Machine-learning estimates, not calculations

m-HfO2, complex of Cr at an interstitial site and a W atom occupying a Hf lattice site
functional: surrogate HSE06
binding energy (positive if they attract) (W_Hf(+2) + Cr_i(+1) → W_Hf–Cr_i(+3)): -0.02 eV

3C-SiC (space group F-43m), interstitial Ca diffusion, charge state +2
functional: ML-r2SCAN
migration barrier: 2.26 eV

corundum (Al2O3), complex of C at an interstitial site and a Ga atom occupying an Al lattice site
functional: estimated HSE06
remark: shallow levels aren't counted
transition level below conduction band (-3/-4): 0.18 eV